Q: What does ML-r2SCAN+rVV10 give for ordered GaSb0.25P0.75 in Amm2, no. 38 (at 300 K)?
A: The isotopically pure lattice thermal conductivity is 31.5 W/mK.

Task: estimate the ML-r2SCAN+rVV10 result for LiSiBS4 in I-4, no. 82 (at 300 K).
Answer: isotopically pure lattice thermal conductivity 12.2 W/mK